1. V3NiO6F4 (P2/c, no. 13): ML-r2SCAN+U and HSE06 static εr 14